Machine-learning estimates for real and hypothetical materials (not calculations):

[ML-r2SCAN meta-GGA] Ti3Mo2 (I4/mmm): ε1 at 633 nm = -1
[ML-r2SCAN meta-GGA] Y9Si9BRu4 (R3m): ε1 at 633 nm = 6
[ML-r2SCAN meta-GGA] ScMgPtGa (Cmc21): ε1 at 633 nm = -4
[ML-r2SCAN meta-GGA] Zr3In3As4RhAu3 (Pc): ε1 at 633 nm = 5
[ML-r2SCAN meta-GGA] Zn5Ga7 (C2/m): ε1 at 633 nm = -45
[ML-r2SCAN meta-GGA] Ca3Sc5Se8 (R-3m): ε1 at 633 nm = 0
[ML-r2SCAN meta-GGA] TaNb2PdB8 (P6/mmm): ε1 at 633 nm = -5
[ML-r2SCAN meta-GGA] Ba2Ga3Sn9Pd4 (Fddd): ε1 at 633 nm = -8
[ML-r2SCAN meta-GGA] ScPd2Ge (Fm-3m): ε1 at 633 nm = -2
[ML-r2SCAN meta-GGA] TiInNi7Sb2 (P-6m2): ε1 at 633 nm = -4
[ML-r2SCAN meta-GGA] Hf2MgTiV4Re2 (P4/mmm): ε1 at 633 nm = 5
[ML-r2SCAN meta-GGA] Th2Ir5B4 (Fmmm): ε1 at 633 nm = 8
[ML-r2SCAN meta-GGA] Pd5Ga3 (Pmm2): ε1 at 633 nm = -6
[ML-r2SCAN meta-GGA] Ba3Au3Ga (C2/m): ε1 at 633 nm = -5
[ML-r2SCAN meta-GGA] TaMo2ZnTi8 (P6/mmm): ε1 at 633 nm = -2
[ML-r2SCAN meta-GGA] LaAg2As4Si (P4/nmm): ε1 at 633 nm = 3
[ML-r2SCAN meta-GGA] Nb2Pt6B (Fm-3m): ε1 at 633 nm = 11
[ML-r2SCAN meta-GGA] Ni3P2 (Ibam): ε1 at 633 nm = -2
[ML-r2SCAN meta-GGA] Au5Ga3 (I4/mcm): ε1 at 633 nm = -20
[ML-r2SCAN meta-GGA] Mg13Mn3Ga6Ag2Au18 (Cm): ε1 at 633 nm = -16
[ML-r²SCAN+rVV10] Sr5CaZnNi2 (Imm2): ε1 at 633 nm = -6
[ML-r2SCAN meta-GGA] HfCo4Zn (F-43m): ε1 at 633 nm = -5
[ML-r2SCAN meta-GGA] CaLa3PdPtC5 (C2): ε1 at 633 nm = 2
[ML-r2SCAN meta-GGA] Mg4Pd5Bi (Pmmm): ε1 at 633 nm = -10